At the ML-r2SCAN shifted to the HSE06 gap level, In$_2$PbMoO$_8$ in Cmmm, #65 shows an optical absorption coefficient for vertical transitions at a wavelength of 589 nm of 0.0 per μm.